Read every value below as a machine-learned estimate of what the stated method would give, not as a calculation or measurement. Some random noise has been added.

For one Co atom in an interstitial position at the interface of Ta on Ge(001) (remark: an idealized interface), the segregation energy (final minus initial energy as the dopant leaves the semiconductor interior for the best interface site) at the estimated r2SCAN level of theory is -2.1 eV.
The estimated r2SCAN functional places the interfacial work of separation for an interface holding 6.6e14 atoms/cm² of F between Na(110) and bixbyite-type Sc2O3(110) (remark: not checked against measurements) at 1.1 J/m².
Question: For the nearest-neighbour pair of one Cl atom in place of a host O atom and the Fe_Zr substitutional defect in ZrO2, what is the binding energy (cost of moving the two defects far apart, all species neutral) in estimated HSE06? Answer: 5.4 eV.
The value we adopt for the estimated HSE06 binding energy of θ-Al2O3 with the Sb-on-O substitution sitting right next to Pd substituting for Al (remark: all defects neutral) is 1.7 eV.
For the work of separation after relaxation of the interface between Au(111) and VC(001) (rock salt structure) containing C impurities at 8.2e14 cm⁻² (remark: not checked against measurements), estimated r2SCAN yields 0.3 J/m2.
In this work, the neutral complex binding energy for substitutional Cl on the O site and a single vanadium interstitial in adjacent positions in the Si2N2O lattice at the estimated HSE06 level is -0.20 eV.
